Estimated by a model fitted to DFT

At the surrogate r²SCAN+rVV10 level, the RbHoSe2(10-11)/monoclinic HfO2(10-1) interface shows a work of separation W_sep of 0.9 J/m^2.